Estimated by a model fitted to DFT

When the hydrogen-chromium pair (H(i)–Cr(i)) in GaP is calculated with estimated hybrid DFT (HSE06), the binding energy of the complex for (Cr(i)-H(i))^- from Cr(i)^0 + H(i)^- (energy released on pairing) is 0.82 eV. When the gallium-boron pair (GaSi–BSi) in HfSiO4 [I41/amd] is calculated with surrogate hybrid DFT (HSE06) (remark: shallow levels aren't counted), the trap level Et − Ev (2-/-) is 1.69 eV. We ran surrogate hybrid DFT (HSE06) on the boron-arsenic pair (BSi–AsSi) in sinoite (Si2N2O) and found that its binding energy of the complex for Fermi level at the valence band maximum (energy released on pairing) is 0.04 eV. We ran ML-predicted hybrid DFT (HSE06) on the complex formed by a vanadium interstitial and iron substituting for indium in CuAu-type In0.5Ga0.5As (compositionally ordered alloy) (remark: shallow levels aren't counted) and found that its trap level Et − Ev (+/2+) is 0.36 eV. When the complex formed by a vanadium interstitial and a silicon monovacancy in 4H-SiC [P63mc] is calculated with ML-estimated hybrid DFT (HSE06), the binding energy of the complex for (V(Si)-vanadium(i))^2+ from V(Si)^0 + vanadium(i)^2+ (energy released on pairing) is 3.87 eV. When As on Ge's site next to Pt on Ge's site in diamond-cubic Ge [Fd-3m] is calculated with surrogate hybrid DFT (HSE06), the binding energy of the complex for (As(Ge)-Pt(Ge))^+ from As(Ge)^+ + Pt(Ge)^0 (energy released on pairing) is 0.41 eV. We ran estimated hybrid DFT (HSE06) on the tellurium-selenium pair (TeO–SeO) in monoclinic Ga2O3 and found that its binding energy of the complex for neutral defects (energy released on pairing) is 0.21 eV. When a vacancy of O next to interstitial Na in HfO2 [Pca21] is calculated with ML-hybrid DFT (HSE06) (remark: shallow levels aren't counted), the trap level Et − Ev (+/3+) is 3.5 eV. We ran surrogate hybrid DFT (HSE06) on the manganese-chlorine pair (Mn(i)–Cl(i)) in Si and found that its binding energy of the complex for (Cl(i)-Mn(i))^2+ from Cl(i)^+ + Mn(i)^+ (energy released on pairing) is 0.53 eV. When the copper-titanium pair (Cu(i)–Ti(Al)) in α-Al2O3 [R-3c] is calculated with ML-estimated hybrid DFT (HSE06) (remark: shallow levels aren't counted), the trap level Et − Ev (2+/3+) is 2.1 eV. When the beryllium-copper pair (Be(i)–Cu(Ga)) in GaN is calculated with estimated hybrid DFT (HSE06), the binding energy of the complex for (Cu(Ga)-Be(i))^0 from Cu(Ga)^2- + Be(i)^2+ (energy released on pairing) is 3.05 eV. We ran surrogate hybrid DFT (HSE06) on the indium-carbon pair (InLa–CLa) in hexagonal La2O3 [P-3m1] and found that its binding energy of the complex for (C(La)-In(La))^3- from C(La)^3- + In(La)^0 (energy released on pairing) is 0.52 eV. When a vacancy of N next to a vacancy of Si in β-Si3N4 [P63/m] is calculated with ML-estimated hybrid DFT (HSE06), the binding energy of the complex for Fermi level at the valence band maximum (energy released on pairing) is 2.78 eV. We ran surrogate hybrid DFT (HSE06) on the titanium-calcium pair (TiB–CaB) in hexagonal BN (remark: shallow levels aren't counted) and found that its trap level Et − Ev (2-/-) is 5.32 eV. We ran ML-estimated hybrid DFT (HSE06) on the vacancy-zinc pair (VGe–ZnGe) in zinc-blende Si0.5Ge0.5 (compositionally ordered alloy) and found that its binding energy of the complex for neutral defects (energy released on pairing) is 0.95 eV. We ran surrogate hybrid DFT (HSE06) on Al on C's site next to Ga on C's site in C [Fd-3m] and found that its binding energy of the complex for Fermi level at the conduction band minimum (energy released on pairing) is -3.47 eV.